Machine-learning estimates for materials that may not exist (not first-principles results).

(01-12) InSbF6 surface (space group R-3m)
functional: ML-r²SCAN+rVV10
surface formation energy: 0.15 J/m²